Estimated by a model fitted to DFT

{"compound": "corundum (Al2O3)", "system": "strontium at an aluminum site paired with interstitial chromium", "method": "estimated HSE06", "remark": "shallow levels aren't counted", "ε(+1/0) above the valence band maximum [eV]": 4.01}
{"compound": "4H-SiC", "system": "Si on C's site next to a vacancy of C", "method": "surrogate HSE06", "energy gain upon Si_C(0) + v_C(0) → Si_C–v_C(0) [eV]": 1.21}
{"compound": "cubic Y2O3", "space_group": "Ia-3", "system": "substitutional Na on the Y sublattice beside Ca on the Y site", "method": "ML-estimated HSE06", "binding energy of the complex formed via Ca_Y(-1) + Na_Y(-2) → Ca_Y–Na_Y(-3) [eV]": -0.49}
{"compound": "monoclinic HfO2", "space_group": "P21/c", "system": "As on the Hf site next to Si in place of one O atom", "method": "ML-HSE06", "binding energy of the neutral pair [eV]": 2.99}
{"compound": "wurtzite GaN", "system": "N_i defect as a nearest neighbour of Sr at a site normally held by Ga", "method": "ML-HSE06", "remark": "shallow levels aren't counted", "-1/-2 level relative to the VBM [eV]": 3.17}
{"compound": "orthorhombic Si2N2O", "system": "F_N-Lu_Si pair", "method": "surrogate HSE06", "remark": "shallow levels aren't counted", "-1/-3 level, VBM-referenced [eV]": 5.95}
{"compound": "wurtzite ZnO", "space_group": "P63mc", "system": "substitutional Sn on the Zn site as a nearest neighbour of the Te_O substitutional defect", "method": "ML-predicted HSE06", "binding energy for all-neutral constituents [eV]": 0.1}
{"compound": "HfZrO4", "space_group": "Pc", "system": "complex of a W atom occupying a Hf site and interstitial Be, an ordered alloy", "method": "ML-predicted HSE06", "equilibrium binding energy at mid-gap [eV]": -0.14}
{"compound": "monoclinic ZrO2", "space_group": "P21/c", "system": "C_O substitution paired with In replacing a Zr atom", "method": "estimated HSE06", "remark": "shallow levels aren't counted", "energy of the +5/+3 transition above the valence band top [eV]": 2.55}
{"compound": "silicon", "system": "interstitial F next to interstitial Ni", "method": "ML-estimated HSE06", "binding energy (positive if they attract) (F_i(-1) + Ni_i(0) → F_i–Ni_i(-1)) [eV]": 0.36}
{"compound": "C", "system": "+1 state of Cl_C with a neighbouring V_C, diamond-cubic", "method": "ML-estimated HSE06", "migration enthalpy [eV]": 7.34}
{"compound": "anatase TiO2", "system": "nearest-neighbour configuration of Nb occupying one Ti site and Sc substituting for Ti", "method": "ML-predicted HSE06", "binding energy of the complex formed via Nb_Ti(+1) + Sc_Ti(-1) → Nb_Ti–Sc_Ti(0) [eV]": 0.07}